Machine-learning estimates, not calculations

When the F_P-Ni_i pair in zinc-blende GaP is calculated with ML-HSE06 (remark: shallow levels aren't counted), the energy of the 0/-2 transition above the valence band top is 1.9 eV.